Estimated by a model fitted to DFT

estimated HSE gives an As-for-Hf substitution next to a C-for-Hf substitution in m-hafnium oxide an association energy (isolated defects minus complex) for As_Hf¹⁺ + C_Hf³⁺ → (As_Hf–C_Hf)⁴⁺ of 0.5 eV.
estimated HSE predicts that a C-for-O substitution next to a Si-for-Ti substitution in antiferrodistortive strontium titanate has an association energy (isolated defects minus complex) for C_O⁰ + Si_Ti⁰ → (C_O–Si_Ti)⁰ of 0.45 eV.
ML-estimated HSE predicts that a S-for-O substitution next to Li at an interstitial site in m-zirconia has an association energy (isolated defects minus complex) for S_O⁶⁺ + Liᵢ¹⁺ → (S_O–Liᵢ)⁷⁺ of -0.72 eV.
ML-predicted HSE gives a Be-for-In substitution next to a Be-for-In substitution in cubic indium oxide an association energy (isolated defects minus complex) for Be_In¹⁻ + Be_In¹⁻ → (Be_In–Be_In)²⁻ of -0.27 eV.
ML-estimated HSE predicts that the P vacancy next to C at an interstitial site in zinc-blende indium phosphide (F4̄3m, cubic) has an association energy (isolated defects minus complex) for neutral pair from neutral constituents of 2.19 eV.
estimated HSE predicts that Na at an interstitial site next to Ni at an interstitial site in rhombohedral lanthanum aluminate has an association energy (isolated defects minus complex) for Naᵢ¹⁺ + Niᵢ²⁺ → (Naᵢ–Niᵢ)³⁺ of -0.11 eV.
ML-estimated HSE predicts that a Sr-for-Ga substitution next to a Zr-for-Ga substitution in CuAu-I ordered GaInAs₂ (P4̄m2, tetragonal) (ordered mixed crystal) has an association energy (isolated defects minus complex) for neutral pair from neutral constituents of 0.87 eV.
ML-estimated HSE gives La on Be's site next to interstitial Cl in wurtzite BeO (P63mc) an association energy (isolated defects minus complex) for neutral pair from neutral constituents of 4.26 eV.
ML-predicted HSE predicts that a S-for-O substitution next to a Zr-for-Y substitution in cubic yttrium oxide (Ia3̄, cubic) has an association energy (isolated defects minus complex) for S_O⁰ + Zr_Y¹⁺ → (S_O–Zr_Y)¹⁺ of 0.34 eV.
ML-estimated HSE gives B on Zn's site next to Cd on Zn's site in zinc-blende ZnS (F-43m) an association energy (isolated defects minus complex) for B_Zn¹⁻ + Cd_Zn⁰ → (B_Zn–Cd_Zn)¹⁻ of 0.25 eV.
ML-predicted HSE predicts that N on O's site next to Te on O's site in θ-Al2O3 (C2/m) has an association energy (isolated defects minus complex) for N_O⁰ + Te_O⁰ → (N_O–Te_O)⁰ of 0.64 eV.
ML-estimated HSE gives a K-for-W substitution next to Cu at an interstitial site in tungstenite (tungsten disulfide) (P6₃/mmc, hexagonal) an association energy (isolated defects minus complex) for K_W³⁻ + Cuᵢ¹⁺ → (K_W–Cuᵢ)²⁻ of 1.65 eV.
ML-estimated HSE gives an Au substitutional next to a Zn substitutional in diamond cubic silicon an association energy (isolated defects minus complex) for n-type limit, EF = Ec of 0.66 eV.
ML-predicted HSE predicts that a B-for-Zr substitution next to a Si-for-Zr substitution in HfZrO₄ (HZO) (Pc, monoclinic) (ordered mixed crystal) has an association energy (isolated defects minus complex) for neutral pair from neutral constituents of 0.89 eV.
ML-estimated HSE predicts that Mn at an interstitial site next to a native W interstitial in 2H-tungsten diselenide has an association energy (isolated defects minus complex) for Mnᵢ²⁺ + Wᵢ¹⁺ → (Mnᵢ–Wᵢ)³⁺ of 0.06 eV.
ML-HSE predicts that a Ba-for-Ga substitution next to a Zn-for-Ga substitution in β-gallium oxide has an association energy (isolated defects minus complex) for n-type limit, EF = Ec of -0.27 eV.